Estimates from a network trained on simulations for real and hypothetical materials (not first-principles results)

[ML-r²SCAN+rVV10] RbSb4Te8 [R-3m, #166]: bulk modulus B = 19.0 GPa
[ML-r²SCAN with HSE06 band edges] ZrAs in contact with InAs(001) (remark: this method failed a lab check): Schottky barrier to the conduction band = -0.37 eV
[an ML model of a learned potential] amorphous Sr32Mg18.4Ta2.1O31.4N16.2: density = 4.12 g cm⁻³
[ML-DFT (r2SCAN)] fcc Pt, Pd at infinite dilution: solution energy E_sol (elemental solute reference) = -0.21 eV
[ML-r²SCAN+rVV10] Mg2Sb3(AlF4)4F9 [P1]: G-modulus = 31.7 GPa
[ML-DFT (r2SCAN)] largely disordered Pd3Cu on an amorphous HfO2 substrate, interfacial oxygen 2 nm⁻² (remark: a learned potential made the glass; this method failed a lab check): effective work function = 5.47 eV
[ML-r²SCAN+rVV10] LaMnInTe3(001) surface [Cmcm, #63]: VBM depth below vacuum = 5.09 eV
[ML-DFT (r2SCAN)] CuB6RhW8 [P-31m], (10-11) surface: work function Φ = 4.69 eV
[ML-DFT (r2SCAN)] amorphous WHfB (atomic ratio W:Hf:B = 56:10:34) (remark: a learned potential made the glass): formation energy = -0.01 eV per atom
[ML-DFT (r2SCAN)] ScInO3 [R3c, #161], In_Sc–Sc_In double antisite, charge: 0: close anti-site pair energy = 0.05 eV
[an ML model of the study of a defect (r²SCAN, against HSE06's band edges)] cubic perovskite SrSiO3, Si-site Mo (remark: further charges may be stable): ΔHf of the defect at EF = E_VBM + Eg/2 in its most favorable growth limit = -0.44 eV
[ML-r²SCAN with HSE06 band edges] Mg2B2O5 [P-1], Sc on Mg's site (remark: further charges may be stable): E(+/0) - E_VBM = 5.45 eV
[ML-hybrid DFT (HSE06)] Mo3Te2Se4 [P-6m2, #187], Te antisite on the Mo site (remark: further charges may be stable): E(+/0) - E_VBM = 0.42 eV
[ML-r²SCAN+rVV10] monolayer SnO in contact with V(110): work of adhesion W_adh for rigid separation = 1.79 J m-2
[ML-DFT (r2SCAN)] HfTa3SiBAs2O16 [P21/c]: bulk modulus B = 94 GPa
[ML-DFT (r2SCAN)] crystalline Ti3MoC4 on an amorphous HfO2 substrate (remark: a learned potential made the glass): work of adhesion Wad for rigid separation = 1.43 J m-2
[ML-DFT (r2SCAN)] Pb7Bi [Fm-3m, #225], Bi_Pb–Pb_Bi double antisite, charge: 0: close anti-site pair energy = -0.07 eV
[ML-hybrid DFT (HSE06)] C11K8BrNO3 [P-1, #2]: estimated E_gap = 3.46 eV
[ML-HSE06+D3] GaSeI [R3m, #160]: estimated E_gap = 1.62 eV
[ML-DFT (r2SCAN)] K6(SeO5)(SeO4) [P4_12_12, #92]: CBM effective mass = 0.61 m_0
[ML-r²SCAN+rVV10] amorphous AgTeSe (atomic ratio Ag:Te:Se = 13:79:8) (remark: a learned potential made the glass): formation energy = 0.09 eV per atom
[ML-DFT (r2SCAN)] Ga2Mg7Al [P-4m2, #115]: Drude plasma frequency = 6.01 eV
[ML-r²SCAN+rVV10] amorphous Si55Fe30K15 oxide (remark: a learned potential made the glass): modulus of elasticity in tension = 51.6 GPa
[ML-r²SCAN+rVV10] K4Rb2Cd3Sb3H3 [C2/c, #15]: CBM effective mass = 0.249 m_0